Surrogate-model predictions for known or invented materials

With ML-r2SCAN, we obtain for a Ca₂₃MgZr₄O₃₂(110) slab (Cmmm, no. 65) a surface energy of 0.9 J/m².

With ML-r²SCAN with HSE06 band edges, we obtain for the 4H-SiC(0001)/TaNi₂ interface (remark: this method failed a lab check) an electron barrier of 1.4 eV.